## Ag(111) grown on BiTaO$_4$(010)
ML-r2SCAN+rVV10 results
shortest nearest-neighbour distance across the interface: 2.69 Å

## TaYO$_4$ (I4$_1$/a, no. 88)
ML-DFT (r2SCAN) results
α$_h$: 4.6

## AgTaO$_5$H$_4$ (P$\bar{1}$, no. 2)
ML-r2SCAN shifted to the HSE06 gap results
Abbe value: 36.6

## Pt$_3$Mo$_2$Sn$_2$Zn$_4$Ba$_{18}$ (Pnma, no. 62)
ML-DFT (r2SCAN) results
reflectivity for light of wavelength 450 nm: 42.0 %